Surrogate-model predictions

wurtzite GaN, complex of the Cu_Ga substitutional defect and the C_N substitutional defect at nearest-neighbour separation by surrogate HSE06 -> stabilization energy of the pair in C_N(-1) + Cu_Ga(-2) → C_N–Cu_Ga(-3) -1.44 eV
In2O3, Ba in interstitial configuration in the +2 charge state, bixbyite by surrogate r2SCAN -> energy barrier for diffusion (excluding formation) 1.76 eV
monoclinic ZrO2, nearest-neighbor pair of a Mo atom occupying a Zr site and a Be atom occupying a Zr site by ML-predicted HSE06 (remark: shallow levels aren't counted) -> transition level for -1/-2 relative to the VBM 3.74 eV
HfO2, Fe on interstitial sites [0], polar orthorhombic by ML-estimated r2SCAN -> rate-limiting migration barrier 1.55 eV
rutile SnO2 (P42/mnm), Ga at a site normally held by Sn immediately neighbouring Na occupying one Sn site by estimated HSE06 (remark: shallow levels aren't counted) -> thermodynamic charge transition level (-3/-4) from the valence band 2.49 eV
α-quartz SiO2, nearest-neighbor pair of an Y_Si substitution and a S_O substitution by ML-predicted HSE06 -> binding energy (positive if they attract) (S_O(+2) + Y_Si(+2) → S_O–Y_Si(+4)) 4.36 eV
β-Ga2O3 (C2/m), Cd_Ga-Mg_Ga complex by ML-HSE06 -> binding energy with the Fermi level at the conduction band's bottom -0.43 eV
4H-SiC, nearest-neighbour configuration of Sn occupying one C site and a single Sc atom replacing Si by ML-predicted HSE06 -> binding energy of the complex formed via Sc_Si(0) + Sn_C(+2) → Sc_Si–Sn_C(+2) 1.42 eV
cubic BN, nearest-neighbor pair of a V_N vacancy and Ti on the B site by ML-estimated HSE06 (remark: shallow levels aren't counted) -> transition level below conduction band (0/-1) 1.5 eV
diamond cubic Si (Fd-3m), Bi on Si's site next to interstitial Na by ML-HSE06 -> binding energy of the pair in charge state +2 -0.34 eV
wurtzite AlN, nearest-neighbor pair of an extra, interstitial N atom and a Mg atom occupying an Al site by estimated HSE06 -> binding energy with pair and constituents neutral 2.57 eV
HfSiO4 (I41/amd), first-neighbour pair formed by the B-on-Si substitution and C at a site normally held by Si by ML-predicted HSE06 -> binding energy (positive if they attract) (Fermi level at mid-gap) 0.12 eV
bulk 2H-WS2, Cl_S-Be_i pair by ML-predicted HSE06 -> binding energy (Fermi level at the valence band's top) -1.52 eV
Al2O3 (R-3c), vacancy-mediated Re diffusion, corundum, on Al's site, paired with a vacancy of Al, charge +1 by ML-r2SCAN -> activation energy for migration 3.12 eV
orthorhombic Si2N2O, interstitially diffusing Ru in the +2 charge state by estimated HSE06 -> migration enthalpy 0.77 eV
Si3N4 (P63/m), Lu on interstitial sites with charge +1, β-phase by estimated HSE06 -> migration energy 0.47 eV
bulk 2H-MoS2, one Cl atom in place of a host S atom paired with one Cr atom in an interstitial position at nearest-neighbour distance by surrogate HSE06 -> binding energy (positive if they attract) (Fermi level at mid-gap) 0.24 eV
zircon, ZrSiO4, As atom occupying a Zr site next to a F interstitial by surrogate HSE06 -> defect-pair binding energy for As_Zr(+1) + F_i(-1) → As_Zr–F_i(0) 0.81 eV
crystalline InGaZnO4, with Ga and Zn ordered in rows, 1NN complex of the Li_Zn substitutional defect with the W_Ga substitutional defect by ML-predicted HSE06 -> binding energy for Li_Zn(-1) + W_Ga(+2) → Li_Zn–W_Ga(+1) 0.83 eV
Hf0.5Zr0.5O2 in hafnia's polar orthorhombic form, with Hf and Zr in alternate (001) planes, nearest-neighbour configuration of the La_Hf substitutional defect and Sb at a site normally held by Hf by estimated HSE06 -> binding energy for E_F pinned at mid-gap 0.28 eV
C (Fd-3m), Sc-on-C substitution and one Mg atom in place of a host C atom on neighbouring sites by ML-estimated HSE06 -> energy lowering upon pairing, Mg_C(0) + Sc_C(-1) → Mg_C–Sc_C(-1) 5.49 eV
zinc-blende CdTe (F-43m), Cr_i-H_i pair by surrogate HSE06 -> binding energy of the neutral pair 0.58 eV
La2O3, Cl in interstitial configuration carrying total charge +1, hexagonal by ML-predicted r2SCAN -> energy barrier for diffusion (excluding formation) 1.11 eV